Estimated by a model fitted to DFT

1. cubic Y2O3 (space group Ia-3), In_Y substitution next to substitutional selenium on the oxygen sublattice: ML-estimated HSE06 (remark: shallow levels aren't counted) energy of the +4/+2 transition above the valence band top 0.53 eV